Zr2Si–diamond(110) interface
functional: ML-r2SCAN with HSE06 band edges
remark: this method failed a lab check
Ec − EF at the interface: 4.3 eV

HfSi2–ZnO(0001) interface
functional: ML-r2SCAN with HSE06 band edges
remark: this method failed a lab check
Ec − EF at the interface: -0.9 eV

ScRh–6H-SiC(000-1) interface
functional: ML-r2SCAN with HSE06 band edges
remark: this method failed a lab check
Ec − EF at the interface: 1.6 eV

Ni3B–ZnSe(110) interface
functional: ML-r2SCAN with HSE06 band edges
remark: this method failed a lab check
Ec − EF at the interface: 0.9 eV

Hf4CuSi4–AlN(000-1) interface
functional: ML-r2SCAN with HSE06 band edges
remark: this method failed a lab check
Ec − EF at the interface: 2.3 eV

TiTe on AlGaAs2(001)
functional: ML-r2SCAN with HSE06 band edges
remark: this method failed a lab check
Ec − EF at the interface: 0.9 eV

Zn–O-terminated diamond(110) interface
functional: ML-r2SCAN with HSE06 band edges
remark: this method failed a lab check
Ec − EF at the interface: 3.7 eV

AuSn–AlGaN2(0001) interface
functional: ML-r2SCAN with HSE06 band edges
remark: this method failed a lab check
Ec − EF at the interface: 1.7 eV

NiAl on SiGe(110)
functional: ML-r2SCAN with HSE06 band edges
remark: this method failed a lab check
Ec − EF at the interface: 0.6 eV

ScGa–ZnO(000-1) interface
functional: ML-r2SCAN with HSE06 band edges
remark: this method failed a lab check
Ec − EF at the interface: -0.2 eV

PtSn2–AlP(110) interface
functional: ML-r2SCAN with HSE06 band edges
remark: this method failed a lab check
Ec − EF at the interface: 0.9 eV

MgLa–BP(110) interface
functional: ML-r2SCAN with HSE06 band edges
remark: this method failed a lab check
Ec − EF at the interface: 1.4 eV

Ti5Si3–GaN(000-1) interface
functional: ML-r2SCAN with HSE06 band edges
remark: this method failed a lab check
Ec − EF at the interface: 0.8 eV

MgGa2–AlGaAs2(110) interface
functional: ML-r2SCAN with HSE06 band edges
remark: this method failed a lab check
Ec − EF at the interface: 0.9 eV

V3Pt–InAlAs2(110) interface
functional: ML-r2SCAN with HSE06 band edges
remark: this method failed a lab check
Ec − EF at the interface: 0.5 eV

RhO2–In2AsP(001) interface
functional: ML-r2SCAN with HSE06 band edges
remark: this method failed a lab check
Ec − EF at the interface: 0.2 eV

Ta2Si–β-Ga2O3(100) interface
functional: ML-r2SCAN with HSE06 band edges
remark: this method failed a lab check
Ec − EF at the interface: 0.3 eV

Nb6C5–ZnTe(110) interface
functional: ML-r2SCAN with HSE06 band edges
remark: this method failed a lab check
Ec − EF at the interface: 1.0 eV

Ag3Sn–Si(111) interface
functional: ML-r2SCAN with HSE06 band edges
remark: this method failed a lab check
Ec − EF at the interface: 0.7 eV

ScSi–β-Ga2O3(001) interface
functional: ML-r2SCAN with HSE06 band edges
remark: this method failed a lab check
Ec − EF at the interface: -0.1 eV

Ca5Si3–AlGaAs2(110) interface
functional: ML-r2SCAN with HSE06 band edges
remark: this method failed a lab check
Ec − EF at the interface: 0.9 eV

CoSi–6H-SiC(000-1) interface
functional: ML-r2SCAN with HSE06 band edges
remark: this method failed a lab check
Ec − EF at the interface: 1.1 eV

LaPd5–In2AsP(001) interface
functional: ML-r2SCAN with HSE06 band edges
remark: this method failed a lab check
Ec − EF at the interface: -0.1 eV

Zr5Si3–BP(110) interface
functional: ML-r2SCAN with HSE06 band edges
remark: this method failed a lab check
Ec − EF at the interface: 1.2 eV

Fe3Ge on Si(001)
functional: ML-r2SCAN with HSE06 band edges
remark: this method failed a lab check
Ec − EF at the interface: 0.5 eV

LaH2–AlGaSb2(001) interface
functional: ML-r2SCAN with HSE06 band edges
remark: this method failed a lab check
Ec − EF at the interface: 0.1 eV

CaBi2–H-terminated diamond(001) interface
functional: ML-r2SCAN with HSE06 band edges
remark: this method failed a lab check
Ec − EF at the interface: 4.2 eV

ZrOs2–4H-SiC(0001) interface
functional: ML-r2SCAN with HSE06 band edges
remark: this method failed a lab check
Ec − EF at the interface: 1.0 eV

PtPb4–GaAs(110) interface
functional: ML-r2SCAN with HSE06 band edges
remark: this method failed a lab check
Ec − EF at the interface: 0.8 eV

Mn5Ge3–c-BN(110) interface
functional: ML-r2SCAN with HSE06 band edges
remark: this method failed a lab check
Ec − EF at the interface: 2.8 eV

La3Sn7–In2AsP(110) interface
functional: ML-r2SCAN with HSE06 band edges
remark: this method failed a lab check
Ec − EF at the interface: -0.2 eV

Nb3Pt on GaN(000-1)
functional: ML-r2SCAN with HSE06 band edges
remark: this method failed a lab check
Ec − EF at the interface: 0.9 eV